1. orthorhombic YOs₂AlC [Cmcm, orthorhombic]: an ML model of the bands' velocities (r²SCAN, with PBEsol's spin-orbit correction) intraband plasma energy at the r2SCAN level 3.5 eV